Learned estimates of DFT results.

crystal; space group; theory; shear modulus G [GPa]
trigonal HfCoNiPt10 intermetallic; P-3m1; ML-r²SCAN; 86